Neural-network predictions for real and hypothetical materials

[ML-r2SCAN meta-GGA] monoclinic BaAu11Si (space group C2/m): DOS(E_F) = 0.264 per eV per atom